Neural-network predictions for known or invented materials (not first-principles results):

We ran ML-DFT (r2SCAN) on neutral V_{O} in Cu5BO3Se [P1, triclinic] (under oxygen-rich conditions) and found that its energy of formation is 3.84 eV.

When cubic ErAuSn (100) on monoclinic Bi2O3 (010) is calculated with ML-r2SCAN+rVV10 with HSE06 band edges (remark: 4f levels left out), the hole barrier from the film into the substrate is 2.61 eV.

When amorphous In-Ge-B-O (cation ratio In:Ge:B = 59:28:13) is calculated with ML-DFT (r2SCAN) (remark: a learned potential made the glass), the DC dielectric constant is 12.5.

We ran ML-hybrid DFT (HSE06) on the (0001) surface of Ag2MgTe2 [P-3m1] (from the bulk band edges) and found that its ionization energy is 5.15 eV.

We ran ML-r2SCAN+rVV10 on Sb4S4BrF3 [P2_1/m, monoclinic] and found that its enthalpy of formation is -1.06 eV atom⁻¹.

When Cs3Na9Ti2Cu4O12 [P1, triclinic] is calculated with ML-DFT (r2SCAN), the CBM effective mass is 0.96 m_e.

When amorphous Ta-Ti-Mg-O (cation ratio Ta:Ti:Mg = 75:21:4) is calculated with ML-r2SCAN with HSE06's shift (remark: a learned potential made the glass; this method failed a lab check), the predicted optical band gap Eg from the Tauc plot is 4.42 eV.

When the In2TiO5(101) surface [Pnma, orthorhombic] (from the bulk band edges) is calculated with ML-hybrid DFT (HSE06), the ionization energy is 7.79 eV.

When the (221) surface of La3ZrO5N [Cmc21] is calculated with ML-DFT (r2SCAN), the specific surface energy is 0.95 J/m².

When two-layer CaBi2O4 is calculated with ML-r2SCAN+rVV10 (remark: this method failed a lab check), the reversible work of separation per unit interface area is 0.364 J/m².

When H_{i} in Sr3SiO [Pnma, orthorhombic] (at the defect's most favorable μ limit) is calculated with ML-r2SCAN+rVV10 with HSE06 band edges (remark: further charges may be stable), the formation energy (EF = Eg/2) is 0.80 eV.

When vacancy-mediated Zn self-diffusion in Zn3CuTe4O16 [Pc, monoclinic] (ion charge: 2, path: the easiest) is calculated with ML-r2SCAN on a learned potential's paths, the diffusion energy barrier is 1.51 eV.

We ran ML-DFT (r2SCAN) on Rh5AsP2 [I4/mmm, tetragonal] and found that its Drude plasma frequency is 4.41 eV.

When Ac2Co2O3Se2 [I4/mmm, tetragonal] is calculated with ML-DFT (r2SCAN), the average linear thermal expansion coefficient at 300 K is 13.4 ×10⁻⁶ K⁻¹.

When neutral V_{Ti} in Ti12Zn2Si2As4P [P-62m, hexagonal] (under titanium-rich conditions) is calculated with ML-DFT (r2SCAN), the energy of formation is 2.09 eV.

When the LiSrBiS3(101) surface [P1, triclinic] is calculated with ML-DFT-PBEsol, the ionization energy is 5.06 eV.

We ran ML-DFT (r2SCAN) on amorphous Fe72Al21Mo7 (remark: a learned potential made the glass) and found that its density is 6.88 g cm⁻³.

When H_{i} in InGa3As4 [P-43m, cubic] (at the defect's most favorable μ limit) is calculated with ML-r2SCAN+rVV10 with HSE06 band edges (remark: further charges may be stable), the formation energy (EF = Eg/2) is 1.92 eV.

When Nb and Fe on each other's sites in FeNb4 [Pnnm, orthorhombic] (charge: 0) is calculated with ML-DFT (r2SCAN), the total energy change on exchanging the positions of two nearby atoms is 0.45 eV.

When cubic GaP (110) grown on cubic CdSe (110) is calculated with ML-r2SCAN+rVV10 (remark: this method failed a lab check), the work of separation (WoS) is 0.64 J/m².

We ran ML-DFT (r2SCAN) on Sr7NbGe2N9 [P2_1/m, monoclinic] and found that its CBM effective mass is 0.46 m_e.

When Sr2InGeN [P2_1/m, monoclinic] is calculated with ML-DFT (r2SCAN) (remark: without LO-TO splitting), the top zone-centre optical mode is 551 cm-1.

When amorphous N49Sn42K9 oxide is calculated with ML-r2SCAN with HSE06's shift (remark: a learned potential made the glass; this method failed a lab check), the predicted optical band gap Eg from the Tauc plot is 3.70 eV.

When Al_{Si} in Cu2SiSeS2 [Imm2, orthorhombic] is calculated with ML-r2SCAN with HSE06 band edges (remark: further charges may be stable), the (0/−1) charge transition level above the VBM is 0.06 eV.

We ran ML-hybrid DFT (HSE06) on MgSiF6 [P312, trigonal] and found that its predicted bandgap is 10.21 eV.

We ran ML-RPBE on the Pd4Si(120) surface [I4/m, tetragonal] and found that its energy of nitrogen adsorption with the revised Perdew–Burke–Ernzerhof (RPBE) functional is 0.88 eV.

We ran ML-r2SCAN+rVV10 on Cs2KInAs2 [C2/c, monoclinic] and found that its CBM effective mass is 0.182 m_e.

We ran ML-DFT-PBEsol on Pt3Ir3Ge2B [P-62m, hexagonal] and found that its room-temperature resistivity is 43.9 μΩ-cm.

When TaNb3Cu2MoSe3S16 [P-1, triclinic] is calculated with ML-DFT (r2SCAN), the enthalpy of formation is -0.76 eV atom⁻¹.

When the In0.1875Ga0.8125P–GaAs0.25Sb0.75 heterointerface grown on AlP0.25Sb0.75(001) is calculated with ML-HSE06 + spin-orbit coupling (remark: this method failed a lab check), the electron barrier from the first layer into the second layer is 0.23 eV.

We ran ML-DFT (r2SCAN) on ScPt2Si [Pnma] and found that its bulk modulus B0 is 182 GPa.

We ran ML-hybrid DFT (HSE06) on CsTiReN4 [R-3m, rhombohedral] and found that its predicted bandgap is 2.10 eV.